Surrogate-model predictions

Cd(0001) on RuB<sub>2</sub>(210) | ML-estimated r²SCAN+rVV10 (remark: this method has passed no lab check, and failed one on pairs that react) | interfacial work of separation 1.92 J/m^2
orthorhombic BaPd(010)/hexagonal WC(10-10) interface | ML-estimated r²SCAN+rVV10 | interfacial work of separation 1.92 J/m^2
orthorhombic CdP<sub>2</sub>(100)/cubic PrN(100) interface | ML-estimated r²SCAN+rVV10 | interfacial work of separation 0.94 J/m^2
chalcopyrite CuInTe<sub>2</sub>(103)/cubic Ar(111) interface | ML-estimated r²SCAN+rVV10 | interfacial work of separation 0.14 J/m^2